compound, method, remark, work of separation [J/m²]
two-layer CoC2N2Se2, ML-r²SCAN+rVV10, this method failed a lab check, 0.23
two-layer TiOCl, ML-r²SCAN+rVV10, this method failed a lab check, 0.22